Surrogate-model predictions

Crystal & Theory & Work of separation per unit area [J/m^2] \\
\hline
Pm-3m TmAu(111) on Fm-3m Cu(100) & surrogate r²SCAN+rVV10 & 2.7 \\